Machine-learning estimates, not calculations

crystal & system & theory & binding energy when E_F lies at mid-gap [eV] \\
\hline
monoclinic HfO2 & As_O-Sr_Hf complex & estimated HSE06 & 0.29 \\